Machine-learning estimates.

strontium beryllium niobium oxide (Sr5BeNb36O96) (Pm, No. 6)
functional: ML-r2SCAN
highest phonon frequency: 995 cm-1

calcium cobalt zirconium oxide (Ca2CoZrO6) (P2_1/c, No. 14)
functional: ML-r2SCAN+U
highest phonon frequency: 762 cm-1

ScDyO2S (P4mm, No. 99)
functional: ML-r2SCAN
highest phonon frequency: 666 cm-1

Cr2MgCaBa2F14 (C2/c, No. 15)
functional: ML-r2SCAN+U
highest phonon frequency: 633 cm-1

rubidium scandium plutonium sulfide (Rb3Sc2PuS6) (P3m1, No. 156)
functional: ML-r2SCAN+rVV10
highest phonon frequency: 334 cm-1

Sr2HgO2At2 (C2/m)
functional: ML-r2SCAN
highest phonon frequency: 607 cm-1

Ru5Ge3O (P6_3/mcm, No. 193)
functional: ML-r2SCAN
highest phonon frequency: 493 cm-1

zinc cobalt fluoride (ZnCoF5) (Pc, No. 7)
functional: ML-r2SCAN
highest phonon frequency: 656 cm-1

Ba2Mg2As3PO14 (P21/c)
functional: ML-r2SCAN
highest phonon frequency: 1094 cm-1

MgSiF6 (R-3)
functional: ML-r2SCAN
highest phonon frequency: 862 cm-1

nickel magnesium oxide (NiMgO2) (P2_1/m, No. 11)
functional: ML-r2SCAN
highest phonon frequency: 647 cm-1

rubidium magnesium iodide (Rb2MgI4) (P2_1/c, No. 14)
functional: ML-r2SCAN+rVV10
highest phonon frequency: 289 cm-1

Si3As16Se24S30 (R3, No. 146)
functional: ML-r2SCAN+rVV10
highest phonon frequency: 498 cm-1

BaSe2F10 (C2/c, No. 15)
functional: ML-r2SCAN+rVV10
highest phonon frequency: 657 cm-1

Li4CuTeO6 (C2)
functional: ML-r2SCAN
highest phonon frequency: 723 cm-1

Na4SiO4 (P4_2/n, No. 86)
functional: ML-r2SCAN
highest phonon frequency: 973 cm-1

Ni2CuCo3GaO9 (P1, No. 1)
functional: ML-r2SCAN+U
highest phonon frequency: 676 cm-1

ArBi6PbS10 (Cm, No. 8)
functional: ML-r2SCAN+rVV10
highest phonon frequency: 297 cm-1

CaBaNa4Si2O8 (Pbcm, No. 57)
functional: ML-r2SCAN
highest phonon frequency: 1006 cm-1

Ca5GeTe4 (P2_1/m, No. 11)
functional: ML-r2SCAN
highest phonon frequency: 230 cm-1

Zr6C4P (Cmcm, No. 63)
functional: ML-r2SCAN
highest phonon frequency: 632 cm-1

K2TiF6 (Fm-3m)
functional: ML-r2SCAN
highest phonon frequency: 680 cm-1

Nb5Ge3Sn (P6_3/mcm, No. 193)
functional: ML-r2SCAN
highest phonon frequency: 300 cm-1

strontium hydride (SrH2) (P-62m, No. 189)
functional: ML-r2SCAN+rVV10
highest phonon frequency: 1211 cm-1

potassium lithium silicide (K3LiSi4) (P6_322, No. 182)
functional: ML-r2SCAN
highest phonon frequency: 504 cm-1

Sc3PSr2 (Cmmm, No. 65)
functional: ML-r2SCAN
highest phonon frequency: 296 cm-1

RbLuS2 (R-3m)
functional: ML-r2SCAN+rVV10
highest phonon frequency: 304 cm-1

titanium ruthenium phosphide (TiRu2P3) (P2_1/m, No. 11)
functional: ML-r2SCAN
highest phonon frequency: 446 cm-1

Ca-Ni compound Ca7Ni3 (P6_3mc, No. 186)
functional: ML-r2SCAN
highest phonon frequency: 217 cm-1

Zn4InO10Bi3 (Cm, No. 8)
functional: ML-r2SCAN
highest phonon frequency: 666 cm-1

magnesium titanium oxide (MgTiO3) (R-3, No. 148)
functional: ML-r2SCAN
highest phonon frequency: 782 cm-1

SrSnBiSbO8 (P-1)
functional: ML-r2SCAN
highest phonon frequency: 696 cm-1